Estimates, from a fitted model

For each compound: ML-estimated band gap E_g [eV]; ML-estimated bulk modulus [GPa]; ML-estimated atomic volume [Å³]
ZnGa$_{4}$Sb$_{4}$Se: 0.91, 58, 27.2
Rb$_{2}$PtSe$_{2}$ (rubidium platinum selenide): 1.62, 34.8, 29.1
FeZn0.96Cu0.04Mo3O8 (P63mc): 1.21, 165, 10.98
Cd0.1Cu2.9P2O8 (P-1): 2.77, 67, 10.98
Ca$_{3.4}$Ce$_{0.6}$Bi$_{3}$ intermetallic: 0.36, 40.7, 32.3
SnH5CI1.35Br1.65N2: 1.95, 10.3, 19.07
ErBiW$_{2}$O$_{7.2}$S$_{1.8}$: 2.32, 70, 15.46
Si$_{0.9}$Sn$_{0.1}$: 0.88, 88, 21.2
Rb$_{2}$AgBiBr$_{2.1}$I$_{3.9}$: 2.00, 19.4, 39.5
CaLa$_{2}$MnO$_{6}$ (calcium lanthanum manganese oxide): 2.10, 139, 12.91
ZnGa$_{2}$Se$_{2}$S$_{2}$: 2.96, 51, 22.3
ScB(SbO$_{4}$)$_{2}$: 3.81, 154, 11.32
C3H10AsCl: 5.57, 8.3, 11.10
Cs$_{9}$Nb$_{2}$In$_{3}$Te$_{6}$Se$_{8}$: 1.80, 14.7, 39.6
Pb$_{1.8}$Sn$_{1.2}$O$_{4}$ (lead tin oxide): 2.77, 88, 15.29
GeP$_{2}$S$_{6}$: 2.78, 14.3, 24.5
MgSc$_{2}$Cd$_{5}$Te$_{5}$Se$_{4}$: 1.50, 40.2, 29.0
ZnTa$_{2}$N$_{4}$ (zinc tantalum nitride): 1.42, 227, 11.76
K$_{1.451}$Sr$_{0.998}$Ce$_{0.001}$P$_{0.55}$O$_{4}$: 4.42, 53, 16.06
BaCd$_{0.4}$P$_{2}$Zn$_{1.6}$: 0.91, 58, 22.3
CaLu$_{1.5}$Sm$_{0.5}$S$_{4}$ (calcium lutetium samarium sulfide): 2.70, 69, 23.3
LaAlW$_{2}$O$_{9}$ (lanthanum aluminum tungsten oxide): 4.02, 91, 13.26
Ca$_{2}$GaScO$_{4}$ (calcium gallium scandium oxide): 3.63, 105, 13.60
BeRhI$_{5}$ (beryllium rhodium iodide): 1.72, 14.3, 34.2